Surrogate-model predictions for known or invented materials (not simulated directly).

Compound	Space group	System	Functional	Result
Gd6UTl2WO18	R-3m	-	ML-r2SCAN shifted to the HSE06 gap	Δn at 589 nm 0.044
Eu2ICl3	Im-3m	-	ML-r2SCAN+rVV10	estimated Eg (with SOC) 0.85 eV
BaLaIn2Sn2	P-3m1	-	ML-r2SCAN	reflectance at a wavelength of 550 nm 46.4 %
Na(H3AsO4)(HSO4)	P2_1	-	ML-r2SCAN+rVV10 and r2SCAN	maximum squared thickness-shear coupling factor 4.1 %
V6Sc5Pt	Immm	-	ML-r2SCAN	√⟨v_F²⟩ 1.87 ×10⁵ m/s
MoV2Co9	P4/mmm	-	ML-r2SCAN	energy of the lowest-lying plasmon 11.1 eV
CsNdS2	Cmc21	at 300 K	ML-r2SCAN+rVV10	median free path ℓ of the phonons that carry heat 20.9 nm
C3F8NNaO6S	P21/c	-	ML-r2SCAN+rVV10 shifted to the HSE06 gap	absorption threshold for vertical transitions at α = 1 μm⁻¹ 5.30 eV